At the ML-DFT-r2SCAN level, a single Ba ↔ Pt site swap in Ba6NPt (P-31m) (charge: 0) shows an energy to exchange two nearby atoms of 3.05 eV.
According to ML-DFT-r2SCAN, a single As ↔ Cu site swap in luzonite (AsCu3S4) (charge: 0) has an energy to exchange two nearby atoms of 1.71 eV.
At the ML-r2SCAN+rVV10 level, As and Ni on each other's sites in BaNiAs (P213) (charge: 0) shows an energy to exchange two nearby atoms of 2.62 eV.
At the ML-DFT-r2SCAN level, a single Th ↔ Hf site swap in C5Hf4Th (R-3m) (charge: 0) shows an energy to exchange two nearby atoms of 0.72 eV.